Estimates for ideal, clean interfaces

According to ML-predicted r²SCAN+rVV10, a film of Ta2N (10-10) [P-31m] on KDyS2 (10-14) [R-3m] (remark: this method failed a lab check: work of separation) has a work of separation (WoS) of 1.49 J/m2. At the ML-predicted r²SCAN+rVV10 level, a film of Zr5Al3C (0001) [P63/mcm] on PbF2 (111) [Fm-3m] (remark: this method failed a lab check: work of separation) shows a work of separation (WoS) of 1.69 J/m2. According to ML-predicted r²SCAN+rVV10, a film of LaRu2 (111) [Fd-3m] on La (0001) [P63/mmc] has a work of separation (WoS) of 2.5 J/m2. At the ML-predicted r²SCAN+rVV10 level, a film of LaPd3 (111) [Pm-3m] on YSb (100) [Fm-3m] shows a work of separation (WoS) of 1.61 J/m2. At the ML-predicted r²SCAN+rVV10 level, C2/c Nb2O5(100) on Fm-3m Ba2MgWO6(111) shows a work of separation (WoS) of 1.3 J/m2. According to ML-predicted r²SCAN+rVV10, a film of Nb3Se4 (10-10) [P63/m] on Mo3Al2C (110) [P4132] has a work of separation (WoS) of 2.32 J/m2. According to ML-predicted r²SCAN+rVV10, the TaN-terminated tungsten carbide-structured TaN (10−11)–Mg (0001) interface (remark: this method has passed no lab check, and failed one on pairs that react) has an interfacial cleavage energy of 2.47 J/m2. According to ML-predicted r²SCAN+rVV10, a film of TbHg (100) [Pm-3m] on Sr3SnO (100) [Pm-3m] has a work of separation (WoS) of 1.88 J/m2. According to ML-predicted r²SCAN+rVV10, a film of SrTl (110) [Pm-3m] on Y2C3 (110) [I-43d] has a work of separation (WoS) of 1.59 J/m2. At the ML-predicted r²SCAN+rVV10 level, the ReB2 (11−20)–CuZn (110) interface (remark: this method has passed no lab check, and failed one on pairs that react) shows an interfacial cleavage energy of 3.69 J/m2. According to ML-predicted r²SCAN+rVV10, a film of VRh3 (110) [Pm-3m] on Cu2GeSe3 (010) [Cc] (remark: this method failed a lab check: work of separation) has a work of separation (WoS) of 3.28 J/m2. At the ML-predicted r²SCAN+rVV10 level, a film of MoB (001) [I41/amd] on CdZnTe2 (001) [P-4m2] [zincblende (100)] (remark: this method failed a lab check: work of separation) shows a work of separation (WoS) of 1.17 J/m2. According to ML-predicted r²SCAN+rVV10, Im-3m Ir3Ge7(100) on Fm-3m ErAs(100) has a work of separation (WoS) of 1.47 J/m2. At the ML-predicted r²SCAN+rVV10 level, a film of ZrC (100) [Fm-3m] on RuB2 (110) [Pmmn] shows a work of separation (WoS) of 3.26 J/m2. According to ML-predicted r²SCAN+rVV10, a film of Sr2Ta2O7 (010) [Cmcm] on BaTiO3 (110) [P4mm] has a work of separation (WoS) of 1.1 J/m2. According to ML-predicted r²SCAN+rVV10, the TiB (210)–La (111) interface (remark: this method has passed no lab check, and failed one on pairs that react) has an interfacial cleavage energy of 2.75 J/m2. At the ML-predicted r²SCAN+rVV10 level, a film of ZrGe (010) [Pnma] on Pt (100) [Fm-3m] shows a work of separation (WoS) of 4.66 J/m2. According to ML-predicted r²SCAN+rVV10, a film of BeSe (110) [F-43m] on NbRuSb (110) [F-43m] has a work of separation (WoS) of 1.02 J/m2. At the ML-predicted r²SCAN+rVV10 level, P4mm BaTiO3(110) on Fm-3m Rb2SnCl6(110) shows a work of separation (WoS) of 0.37 J/m2. At the ML-predicted r²SCAN+rVV10 level, P63/mmc Os(10-10) on I-42d CdSiAs2(110) (remark: this method failed a lab check: work of separation) shows a work of separation (WoS) of 2.93 J/m2. At the ML-predicted r²SCAN+rVV10 level, a film of LaCuO3 (01-12) [R-3c] on Cu3VS4 (110) [P-43m] (remark: this method failed a lab check: work of separation) shows a work of separation (WoS) of 1.1 J/m2. According to ML-predicted r²SCAN+rVV10, a film of Ta2B (001) [I4/mcm] on ZrN (100) [Fm-3m] has a work of separation (WoS) of 2.84 J/m2. At the ML-predicted r²SCAN+rVV10 level, a film of Ti3Al (10-10) [P63/mmc] on Mg2PN3 (100) [Cmc21] (remark: this method failed a lab check: work of separation) shows a work of separation (WoS) of 2 J/m2. According to ML-predicted r²SCAN+rVV10, a film of Bi2MgO6 (100) [P42/mnm] on AuI (001) [P42/ncm] has a work of separation (WoS) of 0.3 J/m2.